Learned estimates of DFT results for real and hypothetical materials (not calculations).

Ca2LaInSe4 in P2/m by ML-r2SCAN+rVV10 -> Poisson ratio 0.262
H3Rh3Se6S2O6 in Fmmm by ML-r2SCAN shifted to the HSE06 gap -> onset of direct absorption at 1 per μm 2.10 eV
triclinic Mn$_{4}$Cu$_{2}$Ba$_{2}$O$_{11}$B$_{2}$ in No. 2 by ML-r2SCAN+U -> formation energy with spin-orbit coupling -2.24 eV/atom
orthorhombic PdRh$_{6}$Hf$_{5}$ in No. 71 by ML-r²SCAN -> resistivity times mean free path along worst axis 28.9 ×10⁻¹⁶ Ω m²
trigonal Cu$_{4}$RhYb in No. 157 by ML-r²SCAN -> resistivity times mean free path 16.6 ×10⁻¹⁶ Ω m²
orthorhombic TaOF$_{3}$ in No. 39 by ML-r2SCAN+rVV10 -> predicted gap slope with log volume 1.04 eV
CoMo3SeO10 in #122 by ML-r2SCAN+U -> isochoric specific heat at 298 K 0.482 J/(g K)
RbC4O3N2H4I in P-1 by ML-r²SCAN -> distance to the next valence band 0.037 eV
monoclinic InRuTi in No. 12 by ML-r²SCAN -> reflectance (633 nm) 52.0 %
hexagonal Bi$_{24}$Sc$_{10}$Eu$_{12}$Li$_{21}$ in No. 189 by ML-r2SCAN+rVV10 -> spin polarisation at Fermi level 92 %
Na4Y2HgI10 in P21, at 300 K by ML-r2SCAN+rVV10 -> isochoric heat capacity 1.09 MJ/(m³ K)
monoclinic UCu$_{2}$Sr$_{2}$S$_{5}$ in No. 12 by ML-r2SCAN + spin-orbit coupling -> r2SCAN gap with the coupling 0.39 eV